Surrogate-model predictions

Within ML-estimated HSE06 hybrid DFT, the complex formed by W on the Ge site and Si on the Ge site in rutile GeO2 is found to have an E_b for E_F at midgap (positive = bound) of 0.14 eV.
Ca on In's site next to interstitial F in bixbyite In2O3 (Ia-3) was studied in ML-HSE06 hybrid DFT, where its E_b for (Ca(In)-F(i))^{2-} from Ca(In)^{-} + F(i)^{-} (positive = bound) equals -0.02 eV.
Within ML-HSE06 hybrid DFT, Re on Hf's site next to interstitial O in monoclinic HfO2 (P21/c) is found to have an E_b for E_F at the CBM (positive = bound) of -0.67 eV.
Within ML-predicted HSE06 hybrid DFT, the complex formed by an interstitial F atom and In on the Al site in theta-Al2O3 is found to have an E_b for E_F at midgap (positive = bound) of 0.32 eV.
Within surrogate HSE06 hybrid DFT, the complex formed by an interstitial Cu atom and Ta on the B site in h-BN (P63/mmc, No. 194) is found to have an E_b for neutral defects (positive = bound) of 2.45 eV.
The complex formed by an interstitial N atom and As on the Si site in zinc-blende SiGe (an ordered alloy) was studied in ML-estimated HSE06 hybrid DFT, where its E_b for E_F at midgap (positive = bound) equals 0.54 eV.
The complex formed by Zn on the Ga site and Ge on the Zn site in InGaZnO4 (P2/m, No. 10) (an ordered alloy) was studied in surrogate HSE06 hybrid DFT, where its E_b for E_F at midgap (positive = bound) equals 0.79 eV.
The complex formed by Fe on the Mg site and Ca on the Mg site in rock-salt MgO was studied in ML-HSE06 hybrid DFT, where its E_b for (Ca(Mg)-Fe(Mg))^{2+} from Ca(Mg)^{0} + Fe(Mg)^{2+} (positive = bound) equals 0.08 eV.
Ti on Si's site next to interstitial C in β-Si3N4 (P63/m) was studied in ML-HSE06 hybrid DFT, where its E_b for (Ti(Si)-C(i))^{0} from Ti(Si)^{0} + C(i)^{0} (positive = bound) equals 0.83 eV.
Within estimated HSE06 hybrid DFT, the complex formed by Na on the Si site and C on the Si site in low quartz (SiO2) is found to have an E_b for E_F at midgap (positive = bound) of 1.46 eV.
Within ML-HSE06 hybrid DFT, Cl on C's site next to Cl on C's site in 3C-SiC (F-43m) is found to have an E_b for neutral defects (positive = bound) of 0.45 eV.
The complex formed by an interstitial N atom and In on the Zr site in HfZrO4 (Pc, No. 7) (an ordered alloy) was studied in estimated HSE06 hybrid DFT, where its E_b for Fermi level at the host's own trapped hole's level (positive = bound) equals 0.01 eV.